Predictions of a model fitted to DFT (not first-principles results)

[ML-r2SCAN, quasi-harmonic to first order] GaNiTa (F4̄3m): mean linear thermal expansion at 300 K by r2SCAN = 6.8 10⁻⁶/K